Task: estimate the ML-r²SCAN+rVV10 with HSE06 band edges result for FeNi3 (110) on magnesium silicon nitride (010) (remark: this method failed a lab check).
Answer: n-type Schottky barrier 3.00 eV

Task: estimate the ML-DFT-r2SCAN result for a neutral Ba monovacancy in BaYGe (barium yttrium germanide) (I4/mmm) (at the Ba-rich extreme).
Answer: defect formation enthalpy ΔHf 1.76 eV

Task: estimate the ML-DFT-r2SCAN result for GdZnAl11O19 (P63mc) (remark: without LO-TO splitting).
Answer: highest phonon wavenumber at q = 0 (without LO–TO splitting) 886 1/cm

Q: What does ML-r²SCAN with HSE06 band edges give for a Si self-interstitial in SiP (P-62c) (remark: further charges may be stable)?
A: The (+1/0) level relative to the valence band maximum is 0.76 eV.

Q: What does ML-DFT-r2SCAN give for La3Pt4P4 (lanthanum platinum phosphide) (Immm)?
A: The resistivity ρ at 300 K is 86 μΩ·cm.

Q: What does ML-DFT-r2SCAN give for ordered Rb0.4Na0.6H (C2/c)?
A: The electron effective mass m* is 0.60 m₀.

Task: estimate the ML-HSE06 with spin–orbit coupling result for the interface of In0.5Ga0.5P0.75Sb0.25 with GaSb0.25As0.75, pseudomorphic on GaAs(001) (remark: this method failed a lab check).
Answer: barrier height for electrons going from the first layer to the second layer -0.07 eV

Task: estimate the ML-DFT-r2SCAN result for Al4GeAs2Se (I-4) (temperature: 300).
Answer: isotopically pure average lattice thermal conductivity at 300 K (r2SCAN, BTE) 36 W m-1 K-1

Q: What does ML-r²SCAN+rVV10 with HSE06 band edges give for calcium tungstate (001) on trigonal silicon nitride (10-10)?
A: The barrier height for holes going from the film to the substrate is -2.81 eV.

Q: What does ML-DFT-r2SCAN give for Th3Ni3Sb4 (P-4m2)?
A: The formation enthalpy is -0.88 eV atom⁻¹.

Task: estimate the ML-HSE06 with spin-orbit coupling where it matters, over all directions result for Ca6GaN5 (calcium gallium nitride) (P6_3/mcm).
Answer: electron effective mass m* 0.35 m₀

Task: estimate the ML-r²SCAN, quasi-harmonic to first order result for Hf2B8SbAs (R-3).
Answer: direction-averaged linear expansion coefficient αL(300 K) computed with the r2SCAN functional 7.0 ×10⁻⁶ K⁻¹

Q: What does ML-DFT-r2SCAN give for SrC3 (strontium carbide) (P-1)?
A: The average linear thermal expansion coefficient at 300 K is 12.0 ×10⁻⁶ K⁻¹.

Q: What does ML-DFT-r2SCAN give for SrIn8Si2Te8 (P3m1)?
A: The rigidity modulus is 13.4 GPa.

Q: What does ML-r²SCAN with HSE06 band edges give for AlGaSb2 (001) with a lanthanum dihydride overlayer (remark: this method failed a lab check)?
A: The n-type Schottky barrier is 0.12 eV.

Task: estimate the ML-r²SCAN+U result for MgNiFeRuO6 (R3).
Answer: hole effective mass 4.2 m₀

Q: What does ML-DFT-r2SCAN give for Cu5AgPd2Rh4 (P-6m2)?
A: The resistivity ρ at 300 K is 12.1 μΩ·cm.

Q: What does ML-DFT-HSE06 give for CdSrSeS (P1)?
A: The high-frequency dielectric constant ε∞ is 5.32.

Q: What does an ML model of a learned potential give for amorphous Si25As16Sb7Te40S12?
A: The ρ is 4.15 g/cm^3.

Task: estimate the ML-HSE06 with spin–orbit coupling result for the interface of AlSb0.8125As0.1875 with InAs0.25P0.625Sb0.125, pseudomorphic on ZnTe(001) (remark: this method failed a lab check).
Answer: barrier height for holes going from the first layer to the second layer 0.17 eV

Q: What does ML-r²SCAN+rVV10 give for a lead sulfide (100)/barium hexafluoronickelate(IV) (11-20) junction (remark: this method failed a lab check)?
A: The work of separation is 0.74 J m-2.

Q: What does ML-DFT-HSE06 give for RaRu2O6 (P-31m)?
A: The predicted bandgap energy is 2.22 eV.

Task: estimate the ML-r²SCAN+rVV10 result for silicon boron aluminum oxynitride glass (Si0.81B0.13Al0.06O1.316N0.393) (remark: a learned potential made the glass).
Answer: per-atom formation energy -2.41 eV atom⁻¹

Task: estimate the ML-r²SCAN+rVV10 result for a neutral Cu monovacancy in CsCu2Sc3Se6 (cesium copper scandium selenide) (C2/m) (at the Cu-rich extreme).
Answer: defect formation enthalpy ΔHf 0.16 eV